Estimates for ideal, clean interfaces

Pm-3m SrHg(110) on I41/amd Sn(101) was studied in ML-estimated r2SCAN+rVV10, where its work of separation equals 1.34 J/m².